A fitted model's guesses for possibly hypothetical materials:

ML-r²SCAN predicts that the (10-12) surface of ScCa2Rh3 [P-3m1] has a work function φ of 3.29 eV. ML-r²SCAN gives a (110)-oriented surface of RhIr<sub>2</sub>Sn<sub>3</sub>Ni<sub>8</sub>Yb<sub>3</sub> [C2/m] a work function φ of 3.66 eV. ML-r2SCAN+rVV10 predicts that a (015)-oriented surface of Mn<sub>2</sub>CaH<sub>6</sub> [Immm] has a work function φ of 3.67 eV. ML-r²SCAN gives a (100)-oriented surface of Pd<sub>2</sub>Cu<sub>4</sub>Nb<sub>3</sub> [P-4m2] a work function φ of 4.43 eV.